# Neural-network predictions for materials that may not exist

When Y9Sc6Bi6Te7 [I4/mmm] is calculated with ML-DFT-r2SCAN, the ε2^inter(2 eV) is 7.
When ScGaIn4 [Cmcm, No. 63] is calculated with ML-DFT-r2SCAN, the ε2^inter(2 eV) is 29.